Estimated by a model fitted to DFT

monoclinic HfO$_2$, N-Ba pair (N$_{i}$–Ba$_{Hf}$) by ML-hybrid DFT (HSE06) (remark: shallow levels aren't counted) => charge-state transition level (-3/-5) referenced to the VBM 4.17 eV
c-In$_2$O$_3$, Co-Re pair (Co$_{i}$–Re$_{In}$) by estimated hybrid DFT (HSE06) (remark: shallow levels aren't counted) => charge-state transition level (+5/+3) referenced to the VBM 1.33 eV
β-Ga2O3 (space group C2/m), Be on Ga's site next to Cd on Ga's site by estimated hybrid DFT (HSE06) (remark: shallow levels aren't counted) => charge-state transition level (0/-1) referenced to the VBM 1.38 eV
zinc-blende GaP (space group F$\bar{4}$3m), Ni-vacancy pair (Ni$_{i}$–V$_{Ga}$) by ML-estimated hybrid DFT (HSE06) (remark: shallow levels aren't counted) => charge-state transition level (-1/-2) referenced to the VBM 1.26 eV
alpha-Al2O3 (space group R-3c), Si on Al's site next to Si on Al's site by estimated hybrid DFT (HSE06) (remark: shallow levels aren't counted) => charge-state transition level (+2/0) referenced to the VBM 6.29 eV
α-quartz SiO2 (space group P3221), B on Si's site next to Te on O's site by ML-predicted hybrid DFT (HSE06) (remark: shallow levels aren't counted) => charge-state transition level (+3/+1) referenced to the VBM 0.59 eV
4H-SiC (space group P63mc), In on C's site next to interstitial C by surrogate hybrid DFT (HSE06) (remark: shallow levels aren't counted) => charge-state transition level (+1/0) referenced to the VBM 1.99 eV
cubic Y$_2$O$_3$ (space group Ia$\bar{3}$), Zn-Mg pair (Zn$_{Y}$–Mg$_{Y}$) by ML-predicted hybrid DFT (HSE06) (remark: shallow levels aren't counted) => charge-state transition level (-1/-2) referenced to the VBM 1.51 eV
ordered Hf$_{0.5}$Zr$_{0.5}$O$_2$ (space group Pc), O-Cu pair (O$_{i}$–Cu$_{i}$), an ordered alloy by ML-hybrid DFT (HSE06) (remark: shallow levels aren't counted) => charge-state transition level (0/-1) referenced to the VBM 2.71 eV
hexagonal La2O3 (space group P-3m1), C on La's site next to interstitial Na by ML-hybrid DFT (HSE06) (remark: shallow levels aren't counted) => charge-state transition level (+3/+2) referenced to the VBM 0.55 eV
2H-MoS2 (space group P63/mmc), Sn on Mo's site next to Zn on Mo's site by estimated hybrid DFT (HSE06) (remark: shallow levels aren't counted) => charge-state transition level (-1/-2) referenced to the VBM 0.6 eV
tetragonal SrTiO$_3$, Ta-Be pair (Ta$_{Sr}$–Be$_{Ti}$) by ML-predicted hybrid DFT (HSE06) (remark: shallow levels aren't counted) => charge-state transition level (0/-1) referenced to the VBM 3.22 eV
monoclinic ZrO$_2$, K-C pair (K$_{Zr}$–C$_{O}$) by ML-estimated hybrid DFT (HSE06) (remark: shallow levels aren't counted) => charge-state transition level (0/-2) referenced to the VBM 3.62 eV
rutile SnO$_2$ (space group P4$_2$/mnm), Li-C pair (Li$_{i}$–C$_{Sn}$) by ML-hybrid DFT (HSE06) (remark: shallow levels aren't counted) => charge-state transition level (+2/+1) referenced to the VBM 0.28 eV
diamond cubic Si (space group Fd$\bar{3}$m), Na-Cl pair (Na$_{i}$–Cl$_{Si}$) by ML-predicted hybrid DFT (HSE06) (remark: shallow levels aren't counted) => charge-state transition level (+1/0) referenced to the VBM 0.85 eV
wurtzite BeO (space group P6$_3$mc), Cr-Li pair (Cr$_{i}$–Li$_{Be}$) by ML-estimated hybrid DFT (HSE06) (remark: shallow levels aren't counted) => charge-state transition level (+1/0) referenced to the VBM 4.72 eV
wurtzite GaN (space group P6$_3$mc), O-As pair (O$_{N}$–As$_{Ga}$) by estimated hybrid DFT (HSE06) (remark: shallow levels aren't counted) => charge-state transition level (+3/+1) referenced to the VBM 1.29 eV
beta-Si3N4 (space group P63/m), Si on N's site next to Y on Si's site by surrogate hybrid DFT (HSE06) (remark: shallow levels aren't counted) => charge-state transition level (+4/+3) referenced to the VBM 0.61 eV
diamond (C), N-Co pair (N$_{i}$–Co$_{i}$) by surrogate hybrid DFT (HSE06) (remark: shallow levels aren't counted) => charge-state transition level (+1/0) referenced to the VBM 1.52 eV
wurtzite AlN, Re-O pair (Re$_{Al}$–O$_{N}$) by ML-hybrid DFT (HSE06) (remark: shallow levels aren't counted) => charge-state transition level (+3/+2) referenced to the VBM 1.21 eV
zinc-blende Si$_{0.5}$Ge$_{0.5}$, Ni-Pt pair (Ni$_{i}$–Pt$_{Ge}$), an ordered alloy by ML-predicted hybrid DFT (HSE06) (remark: shallow levels aren't counted) => charge-state transition level (-1/-2) referenced to the VBM 1.09 eV
zinc-blende GaAs, Fe-As pair (Fe$_{Ga}$–As$_{Ga}$) by surrogate hybrid DFT (HSE06) (remark: shallow levels aren't counted) => charge-state transition level (+2/+1) referenced to the VBM 0.02 eV
InGaZnO4 (space group P2/m), As on Zn's site next to B on In's site, an ordered alloy by ML-hybrid DFT (HSE06) (remark: shallow levels aren't counted) => charge-state transition level (+2/+1) referenced to the VBM 1.83 eV
zircon-type HfSiO$_4$, vacancy-Ag pair (V$_{Hf}$–Ag$_{Hf}$) by ML-predicted hybrid DFT (HSE06) (remark: shallow levels aren't counted) => charge-state transition level (-2/-3) referenced to the VBM 2.28 eV